These calculated values have been blurred a little, so none is exact

Rh, W_Rh + V_Rh complex, fcc; approximate r2SCAN; diffusion barrier (in all three dimensions): 2.33 eV
MgO (space group Fm-3m), migration of interstitial F, rock-salt, charge -1; approximate r2SCAN; migration barrier (in all three dimensions): 0.48 eV
La2O3, interstitial Ti atoms [+2], hexagonal, unpaired electrons: 2; approximate HSE06 (remark: The lowest form's or the saddle's largest moves, in the smaller cell and then in HSE06, add up to over 0.8 Å, so HSE06's value is less sure); migration enthalpy (within the (0 0 1) plane): 0.87 eV
zinc-blende ZnSe, Sb interstitial with charge +1; approximate HSE06; migration enthalpy (in all three dimensions): 0.82 eV
3C-SiC, interstitial Zr atom, q = +2; approximate r2SCAN (remark: If the spin changes on the way, to 2 unpaired electrons, the barrier in r2SCAN could be as low as 1.84 eV); hopping barrier for long-range diffusion (in all three dimensions): 2.32 eV
InGaAs2, +1 state of the K interstitial, ordered zinc-blende; approximate r2SCAN; activation energy for migration (in all three dimensions): 0.86 eV